Estimates only: a machine-learned model predicted what each named method would give, and no value below is a calculation or measurement. Some random noise has been added.

Checked the ML-predicted r2SCAN dopant segregation energy for C at a site normally held by Si at the interface between PdGa and Si(111) (remark: an idealized interface) and got -0.10 eV.
For W at an interstitial site at the interface that Si(001) forms with amorphous SiO1.22N0.52 (remark: an idealized interface; a learned potential made the glass), the ML-predicted r2SCAN segregation energy per atom (most stable interface position minus a position inside the semiconductor) is -0.1 eV.
Going by ML-predicted r2SCAN, the segregation energy (minimum dopant energy over interface sites minus its energy within the semiconductor) for P occupying one Si site at the interface of amorphous Y0.6B0.4O1.5 on Si(001) (remark: an idealized interface; a learned potential made the glass) should be about -0.9 eV.
When H at an interstitial site at the buried interface of TiB (relaxed from COD 9008946)-covered Si(001) (remark: an idealized interface) is treated with ML-predicted r2SCAN, the interfacial segregation energy is -1.0 eV.
For Sn at a site normally held by Si at the interface that Si(110) forms with PtSn4 (remark: an idealized interface), we find the ML-predicted r2SCAN segregation energy (best interface site versus semiconductor bulk, negative values favour pile-up) to be -0.6 eV.
The ML-predicted r2SCAN dopant segregation energy (best interface site relative to the semiconductor interior, negative if the interface is preferred) for an extra Cl atom between lattice sites at the boundary between Si(110) and a film of Cr3Si (remark: an idealized interface) is -3.8 eV.
